Output of a DFT surrogate for materials that may not exist (not calculations).

With ML-r²SCAN, we obtain for Sc$_{17}$Ir$_{6}$SbO$_{36}$ [P1] a mean κ$_{lat}$ at 300 K with no phonon–isotope scattering (r2SCAN phonon BTE) of 7.2 W/m-K.
With ML-r²SCAN, we obtain for LiGa$_{7}$SnSe$_{4}$S$_{9}$ [I$\bar{4}$] a mean κ$_{lat}$ at 300 K with no phonon–isotope scattering (r2SCAN phonon BTE) of 5.7 W/m-K.
Calculations on Zn$_{2}$TeO$_{5}$ [R$\bar{3}$] with ML-r²SCAN yield a mean κ$_{lat}$ at 300 K with no phonon–isotope scattering (r2SCAN phonon BTE) of 2.95 W/m-K.
Calculations on TaNS [P$\bar{4}$] (absolute temperature 300 K) with ML-r²SCAN yield a lattice thermal conductivity κ$_{pure}$ of isotopically pure material of 15.6 W/m-K.
With ML-r²SCAN+U, we obtain for CaFe$_{2}$(P$_{2}$O$_{7}$)$_{2}$ [P$\bar{1}$] (absolute temperature 300 K) a lattice thermal conductivity κ$_{pure}$ of isotopically pure material of 2.42 W/m-K.
With ML-r²SCAN+rVV10, we obtain for MgP$_{3}$Te [P2$_{1}$] (absolute temperature 300 K) a lattice thermal conductivity κ$_{pure}$ of isotopically pure material of 4.0 W/m-K.
Calculations on Cs$_{4}$Ga$_{6}$Sb$_{11}$ [F23] (temperature: 300) with ML-r²SCAN yield a mean κ$_{lat}$ at 300 K with no phonon–isotope scattering (r2SCAN phonon BTE) of 0.35 W/m-K.
With ML-r²SCAN+rVV10, we obtain for Cs$_{2}$NaAl$_{5}$GaAs$_{6}$P [P2$_{1}$/c] (temperature: 300) a mean κ$_{lat}$ at 300 K with no phonon–isotope scattering (r2SCAN phonon BTE) of 2.47 W/m-K.
Calculations on Ra4Sr3CaGe4 [Pnma] (at 300 K) with ML-r²SCAN yield a lattice thermal conductivity κ$_{pure}$ of isotopically pure material of 0.63 W/m-K.
Calculations on Rb2Na4Zr3O9 [C2/m] (at 300 K) with ML-r²SCAN yield a lattice thermal conductivity κ$_{pure}$ of isotopically pure material of 3.3 W/m-K.
Calculations on Be20PoS19 [I-4] (at 300 K) with ML-r²SCAN yield a lattice thermal conductivity κ$_{pure}$ of isotopically pure material of 41 W/m-K.
With ML-r²SCAN, we obtain for Cs$_{2}$NaYF$_{6}$ (cesium sodium yttrium fluoride) [Fm$\bar{3}$m] (absolute temperature 300 K) a lattice thermal conductivity κ$_{pure}$ of isotopically pure material of 1.25 W/m-K.
With ML-r²SCAN, we obtain for AgTa$_{5}$O$_{13}$ [Ibam] (absolute temperature 300 K) a lattice thermal conductivity κ$_{pure}$ of isotopically pure material of 2.15 W/m-K.
With ML-r²SCAN+rVV10, we obtain for RbLuS$_{2}$ [P6$_{3}$/mmc] (absolute temperature 300 K) a lattice thermal conductivity κ$_{pure}$ of isotopically pure material of 5.0 W/m-K.
Calculations on LaPdSbO$_{6}$ [P312] (absolute temperature 300 K) with ML-r²SCAN yield a lattice thermal conductivity κ$_{pure}$ of isotopically pure material of 8.7 W/m-K.
Calculations on BeZnCd$_{2}$Si$_{4}$As$_{8}$ [I$\bar{4}$] with ML-r²SCAN yield a mean κ$_{lat}$ at 300 K with no phonon–isotope scattering (r2SCAN phonon BTE) of 12.3 W/m-K.
With ML-r²SCAN+rVV10, we obtain for LiZr$_{2}$Co$_{2}$CuPbSn [R3m] (temperature: 300) a mean κ$_{lat}$ at 300 K with no phonon–isotope scattering (r2SCAN phonon BTE) of 2.66 W/m-K.
With ML-r²SCAN, we obtain for Lu$_{3}$Sn$_{3}$Sb$_{3}$W$_{2}$O$_{24}$ [P312] a mean κ$_{lat}$ at 300 K with no phonon–isotope scattering (r2SCAN phonon BTE) of 5.5 W/m-K.
Calculations on Mn3AsCl2Br [Pm] (at 300 K) with ML-r²SCAN+rVV10 yield a lattice thermal conductivity κ$_{pure}$ of isotopically pure material of 1.48 W/m-K.
Calculations on Ho2MgHfO6 [I4/mmm] (at 300 K) with ML-r²SCAN yield a lattice thermal conductivity κ$_{pure}$ of isotopically pure material of 3.10 W/m-K.
Calculations on Li$_{3}$Sc$_{3}$Si$_{2}$C [P2$_{1}$] (absolute temperature 300 K) with ML-r²SCAN yield a lattice thermal conductivity κ$_{pure}$ of isotopically pure material of 5.7 W/m-K.
Calculations on Ca$_{2}$Pt$_{3}$O$_{8}$ [C2/m] (absolute temperature 300 K) with ML-r²SCAN yield a lattice thermal conductivity κ$_{pure}$ of isotopically pure material of 19.5 W/m-K.
Calculations on Sc$_{3}$RhO$_{6}$ [Cmc2$_{1}$] with ML-r²SCAN yield a mean κ$_{lat}$ at 300 K with no phonon–isotope scattering (r2SCAN phonon BTE) of 3.8 W/m-K.
With ML-r²SCAN, we obtain for Bi$_{2}$Cu$_{2}$O$_{5}$ [C2/m] (absolute temperature 300 K) a lattice thermal conductivity κ$_{pure}$ of isotopically pure material of 3.5 W/m-K.